Properties predicted by machine learning:

1. Sb2O2(UO4) in C2/c, (11-2) surface plane: ML-r²SCAN surface energy per unit area 0.3 J/m^2